Estimated by a model fitted to DFT

Formula & Functional & Remark & Ideal work of separation [J/m^2] \\
\hline
Pnma LaYO3(001) on P21/c Sr2B2O5(001) & ML-predicted r2SCAN+rVV10 & - & 1.06 \\
I4/mmm VNi3(001) on Pnma Ni2Si(001) & ML-predicted r2SCAN+rVV10 & - & 4.78 \\
PdCu$_3$(111) on PtIn$_2$(111) & ML-predicted r2SCAN+rVV10 & - & 2.27 \\
A15 W(100) on Mn$_2$Au(001) & ML-predicted r2SCAN+rVV10 & - & 4.63 \\
Cmmm BiTi8O7(010) on P21/m In6S7(001) & ML-predicted r2SCAN+rVV10 & this method failed a lab check: work of separation & 0.95 \\
TiSi$_2$(111) (Fddd) on Ca$_2$Si(001) & ML-predicted r2SCAN+rVV10 & this method failed a lab check: work of separation & 1.65 \\
HfSiS(001) on Zr(10$\bar{1}$0) & ML-predicted r2SCAN+rVV10 & - & 2.28 \\
Y$_2$BiO$_2$(101) on TiSe$_2$(0001) & ML-predicted r2SCAN+rVV10 & - & 0.99 \\
Fm-3m Ir(110) on Fm-3m Rb2S(110) & ML-predicted r2SCAN+rVV10 & this method failed a lab check: work of separation & 1.63 \\
TaP(103) on BaGeF$_6$(01$\bar{1}$2) & ML-predicted r2SCAN+rVV10 & this method failed a lab check: work of separation & 0.85 \\
Pr$_2$O$_2$Te(101) on CsCl(110) & ML-predicted r2SCAN+rVV10 & - & 0.42 \\
Sr(10$\bar{1}$1) on CoGa$_3$(111) & ML-predicted r2SCAN+rVV10 & - & 1.91 \\